These calculated values have been blurred a little, so none is exact.

When oxygen hopping between interstitial positions in hcp Co (P6_3/mmc, No. 194) is treated with approximate r2SCAN, the 3D migration energy Em (upper bound) is about 1.33 eV.
Checked the approximate HSE06 metastable trap level Et − Ev (+/0) for V_As-H_i in zinc-blende GaAs (remark: v_As–H_i can rearrange into a lower defect) and got 0.6 eV.
Question: For a film of CdTe(100) on PbBrF(001), what is the CBO (film − the substrate) in approximate r2SCAN+rVV10 with HSE06 band edges? Answer: about 0.3 eV.
In this work, the CBO (top layer − the bottom layer) for CdI2 on BiI3 at the approximate r2SCAN+rVV10 with HSE06 band edges level is about 0.99 eV.
Property: Ec − EF at the interface; system: CuPd(110) deposited on La2SiO5(100); approximate r2SCAN+rVV10 with HSE06 band edges value: about 2.96 eV.
Method: approximate r2SCAN (VASP, unrelaxed); property: ΔΦBn; structure: P_i in the a-Ti0.50Si0.50 layer of a contact to Si (site 3, coordination 1 Ti + 4 Si, sample 6); value: 0.01 eV.
For the Pt2Sn3/GaN(000-1) interface (remark: this method failed its lab check), the EF − Ev at the interface at the approximate r2SCAN with HSE06 band edges level of theory is 0.72 eV.
[approximate r2SCAN] The 2D migration barrier in the (0 0 1) plane for fluorine hopping between interstitial positions in bulk 2H-MoS2 (P6_3/mmc, No. 194, -1 charge state) (remark: r2SCAN's barrier changed by -0.11 eV from the smaller supercell to the larger, so it may not be converged in the cell's size) is about 1.14 eV.
Based on approximate r2SCAN+rVV10 with HSE06 band edges, the CBO (top layer − the bottom layer) for In2Se3-tet on GeI2 is estimated at -0.44 eV.
Approximate r2SCAN predicts the energy of the highest-lying transition state in which the impurity atom moves for diffusion of oxygen-site sulfur via oxygen vacancies in polar orthorhombic HfO2 (Pca2_1, No. 29, neutral) (remark: At the highest saddle the closed shell isn't the lowest electronic state) to be about 1.15 eV.
In the case of amorphous Mg0.7Hf0.3O1.11N0.12 on 4H-SiC (remark: a learned potential made the glass), the VBO (semiconductor − the insulator) from approximate r2SCAN with hybrid band edges is 1.37 eV.
For chlorine hopping between interstitial positions in garnet Y3Al5O12 (Ia-3d, No. 230, -1 charge state) (remark: In r2SCAN a form with the displaced host atom further from the guest, or the host further rearranged, lies up to 0.7 eV below the lowest compact form), the migration energy barrier along the [1 -1 1] direction at the approximate r2SCAN level of theory is about 1.21 eV.
